1. Sr7Ge7Pd15Au3 (space group R-3m): ML-DFT-r2SCAN free-carrier plasma frequency 3.11 eV
2. In0.9375Al0.0625As/GaAs0.5625Sb0.4375 on GaSb(001): ML-HSE06 with spin–orbit coupling (remark: this method failed a lab check) valence band offset of In0.9375Al0.0625As with respect to GaAs0.5625Sb0.4375 -0.46 eV